Surrogate-model predictions

We ran ML-predicted r2SCAN+rVV10 on Be(0001) in contact with matlockite-type LaOBr(001) (remark: this method failed a lab check: a work of adhesion's change between two substrates) and found that its work of separation is 0.19 J/m².
We ran ML-predicted r2SCAN+rVV10 on a film of VB2(10-12) on PtSi(101) and found that its work of separation is 3.19 J/m².